These calculated values have been blurred a little, so none is exact

[approximate HSE06] monoclinic hafnium(IV) oxide, W atom occupying a Hf lattice site next to an O vacancy: (-1/-2) double acceptor level above the valence band = 4.19 eV
[approximate HSE06] 4H-carborundum [P63mc], Al atom occupying a Si lattice site next to a C vacancy: (+1/0) donor level above the valence band = 2.08 eV